Output of a DFT surrogate (not simulated directly).

At the ML-r2SCAN+rVV10 with HSE06 band edges level, C2/c LaNbO4(110) grown on Pm-3m SrTiO3(110) shows a valence offset (film less substrate) of 0.04 eV.
At the ML-r2SCAN+rVV10 with HSE06 band edges level, P-3m1 MgI2(0001) grown on P-421m BaTe3(101) shows a valence offset (film less substrate) of -1.75 eV.
At the ML-r2SCAN+rVV10 with HSE06 band edges level, P21/c La2SiO5(100) grown on Fm-3m NaF(100) shows a valence offset (film less substrate) of 2.61 eV.
According to ML-r2SCAN+rVV10 with HSE06 band edges, Imm2 SrSi6N8(010) on Pnma YAlO3(100) has a valence offset (film less substrate) of 2.41 eV.
At the ML-r2SCAN+rVV10 with HSE06 band edges level, P42/mnm SnO2(100) grown on Pnma SrCO3(101) shows a valence offset (film less substrate) of -0.83 eV.
According to ML-r2SCAN+rVV10 with HSE06 band edges, Pnma GeS(100) on Fmmm Rb2P3(011) has a valence offset (film less substrate) of -1.08 eV.
At the ML-r2SCAN+rVV10 with HSE06 band edges level, Cmcm CaSO4(010) grown on P42/mnm TiO2(100) shows a valence offset (film less substrate) of -0.60 eV.
At the ML-r2SCAN+rVV10 with HSE06 band edges level, P21/c GeS2(001) grown on R-3m SrNiF6(10-10) shows a valence offset (film less substrate) of 2.75 eV.
According to ML-r2SCAN+rVV10 with HSE06 band edges, C2/m Zn2V2O7(021) grown on Cmc21 ZrGeTe4(010) has a valence offset (film less substrate) of -3.24 eV.
According to ML-r2SCAN+rVV10 with HSE06 band edges, P-4m2 InGaAs2(001) [zincblende (100)] grown on P-6m2 GaSe(0001) has a valence offset (film less substrate) of 1.21 eV.
According to ML-r2SCAN+rVV10 with HSE06 band edges, C2/m MgMoO4(110) grown on P4/nmm SrTiN2(001) has a valence offset (film less substrate) of -3.46 eV.
According to ML-r2SCAN+rVV10 with HSE06 band edges, 4H SiC(11-20) grown on Ia-3 Lu2O3(110) has a valence offset (film less substrate) of 2.34 eV.
At the ML-r2SCAN+rVV10 with HSE06 band edges level, P21/c NdCuS2(110) grown on Pbam PbZrO3(001) (remark: 4f levels left out) shows a valence offset (film less substrate) of 1.80 eV.
According to ML-r2SCAN+rVV10 with HSE06 band edges, P212121 Ag2SiO3(001) grown on Cmm2 V2MoO8(010) has a valence offset (film less substrate) of 0.60 eV.
According to ML-r2SCAN+rVV10 with HSE06 band edges, Pnma LaScO3(001) on Fd-3m Bi2Sn2O7(110) has a valence offset (film less substrate) of -0.22 eV.
According to ML-r2SCAN+rVV10 with HSE06 band edges, I41/amd HfSiO4(100) grown on P-62m CaAgP(10-10) has a valence offset (film less substrate) of -5.16 eV.
At the ML-r2SCAN+rVV10 with HSE06 band edges level, Pnma Sb2S3(100) grown on Cc Cu2SnS3(010) shows a valence offset (film less substrate) of -0.88 eV.
At the ML-r2SCAN+rVV10 with HSE06 band edges level, P41212 MgAs4(100) on I41/amd NbBO4(110) shows a valence offset (film less substrate) of 3.50 eV.
According to ML-r2SCAN+rVV10 with HSE06 band edges, Fm-3m NaCl(100) grown on R-3c Al2O3(01-12) has a valence offset (film less substrate) of -0.39 eV.
At the ML-r2SCAN+rVV10 with HSE06 band edges level, F-43m GaN(110) on Ia-3 AgSbF6(110) shows a valence offset (film less substrate) of 1.13 eV.
According to ML-r2SCAN+rVV10 with HSE06 band edges, R-3m RbTmO2(0001) on P3121 GeO2(10-10), fit 2 (remark: 4f levels left out) has a valence offset (film less substrate) of 3.84 eV.
According to ML-r2SCAN+rVV10 with HSE06 band edges, I41/amd TiO2(112) grown on Fm-3m LuN(100) has a valence offset (film less substrate) of -3.29 eV.
According to ML-r2SCAN+rVV10 with HSE06 band edges, P-62m CaAgP(10-10) grown on Ia-3d Gd3Ga5O12(110) (remark: 4f levels left out) has a valence offset (film less substrate) of 4.01 eV.
At the ML-r2SCAN+rVV10 with HSE06 band edges level, F-43m HfPdSn(110) on I4/mmm Ba2ZrO4(001) shows a valence offset (film less substrate) of 3.69 eV.
At the ML-r2SCAN+rVV10 with HSE06 band edges level, R-3m GeSb2Te4(0001) grown on P42/mmc PtS(101) shows a valence offset (film less substrate) of 0.53 eV.
According to ML-r2SCAN+rVV10 with HSE06 band edges, Fm-3m K2SnCl6(111) grown on Fd-3m O(111) has a valence offset (film less substrate) of -0.80 eV.
At the ML-r2SCAN+rVV10 with HSE06 band edges level, Pnma Sb2S3(100) grown on Pnma YAlO3(001) shows a valence offset (film less substrate) of 1.98 eV.
At the ML-r2SCAN+rVV10 with HSE06 band edges level, R-3m KPrS2(10-14) grown on P41212 SiO2(100) (remark: 4f levels left out) shows a valence offset (film less substrate) of 2.49 eV.
At the ML-r2SCAN+rVV10 with HSE06 band edges level, R-3 MgPSe3(0001) grown on C2/m Ga2O3(100), fit 2 shows a valence offset (film less substrate) of 1.31 eV.
At the ML-r2SCAN+rVV10 with HSE06 band edges level, Fm-3m CdF2(110) grown on P63mc AlN(11-20), fit 2 shows a valence offset (film less substrate) of -3.15 eV.
According to ML-r2SCAN+rVV10 with HSE06 band edges, P-3m1 SrMg2Bi2(10-11) grown on Fm-3m PbTe(110), fit 2 has a valence offset (film less substrate) of 0.97 eV.
According to ML-r2SCAN+rVV10 with HSE06 band edges, Fddd RuGa2(111) grown on I-42m Ag2ZnSnS4(001) has a valence offset (film less substrate) of 1.39 eV.